Machine-learning estimates, not calculations

- KLaTe2(10-14) [R-3m]/RuSi(100) [P213] stack: surrogate r²SCAN+rVV10 work of separation 1.44 J/m²
- Ag(100) [Fm-3m]/Pt2Si(112) [I4/mmm] stack: surrogate r²SCAN+rVV10 work of separation 2.38 J/m²
- Ta2AlC(0001) [P63/mmc]/Sr2Si(100) [Pnma] stack: surrogate r²SCAN+rVV10 (remark: this method failed a lab check: work of separation) work of separation 1.39 J/m²
- ScAl3(100) [Pm-3m]/Ca(100) [Fm-3m] stack: surrogate r²SCAN+rVV10 work of separation 1.76 J/m²
- HfSi(001) [Pnma]/NiSb(10-10) [P63/mmc] stack: surrogate r²SCAN+rVV10 work of separation 1.69 J/m²
- Nb(110) [Im-3m]/MgAl2O4(110) [Fd-3m] stack: surrogate r²SCAN+rVV10 (remark: this method failed a lab check: work of separation) work of separation 1.97 J/m²
- NiB(010) [Cmcm]/YPt3(111) [Pm-3m] stack: surrogate r²SCAN+rVV10 work of separation 2.98 J/m²
- ZrSi2(021) [Cmcm]/ThNi2(0001) [P6/mmm] stack: surrogate r²SCAN+rVV10 work of separation 4.29 J/m²